A fitted model's guesses for known or invented materials (not simulated directly)

Within ML-r2SCAN+rVV10, a-In<sub>0.48</sub>Sn<sub>0.41</sub>Si<sub>0.07</sub>W<sub>0.04</sub>O<sub>1.8</sub> (remark: a learned potential made the glass) is found to have a mass density ρ<sub>m</sub> of 6.49 g/cm3.

silver aluminate (P6<sub>3</sub>/mmc) was studied in ML-DFT-HSE06, where its high-frequency dielectric constant equals 4.91.

Within ML-r2SCAN+rVV10, cubic TbHg(110) on top of cubic Cu<sub>3</sub>NbSe<sub>4</sub>(110) (remark: this method failed a lab check) is found to have a work of separation of 1.55 J/m2.

Within ML-r2SCAN+rVV10 with HSE06 band edges, Pnma GeSe(100) on P21/c TaON(100) is found to have a valence band lineup (GeSe measured from TaON) of 2.46 eV.

ErMn<sub>10</sub>Al<sub>2</sub>Ge<sub>2</sub>Ir<sub>2</sub> (P-3m1) was studied in ML-DFT-r2SCAN, where its room-temperature resistivity equals 129 μΩ cm.

Pd<sub>2</sub>Si on an AlGaSb<sub>2</sub>(110) substrate was studied in ML-DFT-r2SCAN, where its interfacial energy γ equals 0.49 J/m2.

Within ML-DFT-r2SCAN, Nb8O9N7 (P1) is found to have an estimated band-gap energy of 0.00 eV.

Within ML-r2SCAN+rVV10 with HSE06 band edges, a film of tetragonal Ba<sub>2</sub>PbO<sub>4</sub>(001) on cubic Be<sub>2</sub>C(111) is found to have a valence band lineup (Ba<sub>2</sub>PbO<sub>4</sub> measured from Be<sub>2</sub>C) of -2.41 eV.